tetragonal Ca7MnZnCoO11 (space group #123) | ML-r2SCAN+U | valence-band hole effective mass within the ab plane 3.5 mₑ
Ba3Sr5Ca2Mg10Te10O10 (space group P3m1) | ML-r2SCAN | valence-band hole effective mass within the ab plane 0.59 mₑ